Surrogate-model predictions

At the ML-predicted HSE06 level, the Se_O-Si_Al complex in α-Al2O3 (R-3c) (remark: shallow levels aren't counted) shows a transition level above valence band (-2/-3) of 7.74 eV.
At the estimated HSE06 level, the Ga_Sn-P_O complex in rutile SnO2 (remark: shallow levels aren't counted) shows a +5/+4 thermodynamic level (from VBM) of 0.31 eV.
According to surrogate HSE06, a beryllium atom at an interstitial site next to an extra, interstitial hydrogen atom in wurtzite GaN (P63mc) has a binding energy (positive if they attract) (Be_i(+2) + H_i(+1) → Be_i–H_i(+3)) of -0.73 eV.
According to surrogate HSE06, a complex of substitutional Lu on the Hf sublattice and a vacant Hf site in monoclinic HfO2 has a stabilization energy of the pair in Lu_Hf(-1) + v_Hf(+1) → Lu_Hf–v_Hf(0) of 0.6 eV.
According to ML-estimated HSE06, the C_Y substitutional defect paired with the Y vacancy at nearest-neighbour distance in bixbyite Y2O3 has a binding energy (positive if they attract) (C_Y(+1) + v_Y(+1) → C_Y–v_Y(+2)) of 1.47 eV.
According to ML-predicted HSE, a vanadium atom occupying a silicon lattice site paired with a sodium atom occupying a silicon lattice site in 4H-SiC (remark: shallow levels aren't counted) has a (-1/-2) level relative to the valence band maximum of 1.6 eV.
According to ML-estimated HSE06, As occupying one Al site and Sc substituting for Al on neighbouring sites in wurtzite AlN (remark: shallow levels aren't counted) has a 0/-2 level below the conduction band minimum of 0.74 eV.
At the surrogate r2SCAN level, the -1 state of B in interstitial configuration in ZrO2 (monoclinic) shows a hopping barrier for long-range diffusion of 1.56 eV.
According to ML-estimated r2SCAN, the +4 state of Ti on interstitial sites in InGaAs2 (ordered zinc-blende) has a migration enthalpy of 1.48 eV.
At the ML-predicted HSE06 level, B replacing a Ge atom next to a F_Ge substitution in SiGe, ordered as zinc blende (the real alloy is random) (remark: shallow levels aren't counted) shows a position of the +1/0 level above the VBM of 0.48 eV.
According to estimated HSE06, a complex of As substituting for N and S replacing an O atom in sinoite (Si2N2O) has an energy gain upon As_N(0) + S_O(-2) → As_N–S_O(-2) of 0.81 eV.
At the ML-r2SCAN level, Pd interstitial in charge state +1 in ZnSe (zinc-blende) shows a kinetic barrier to long-range diffusion of 0.28 eV.
According to ML-estimated HSE06, the Cr interstitial in the first coordination shell of the P-on-Mo substitution in 2H-MoS2 (P63/mmc) (remark: shallow levels aren't counted) has an energy of the +1/0 transition above the valence band top of 1.23 eV.
At the ML-estimated HSE06 level, substitutional beryllium on the zirconium sublattice paired with lithium in place of one zirconium atom in HfZrO4 (Pc) (an ordered alloy) (remark: shallow levels aren't counted) shows a (-2/-3) level measured from the valence band maximum of 1.81 eV.
At the surrogate HSE06 level, the nearest-neighbour configuration of an interstitial Na atom and the Hf-on-Si substitution in β-Si3N4 shows a binding energy associated with Hf_Si(0) + Na_i(+1) → Hf_Si–Na_i(+1) of 0.25 eV.
According to ML-predicted HSE06, Y occupying one Si site paired with the Se-on-O substitution at nearest-neighbour distance in HfSiO4 (I41/amd) (remark: shallow levels aren't counted) has a thermodynamic charge transition level (-1/-2) from the valence band of 7.18 eV.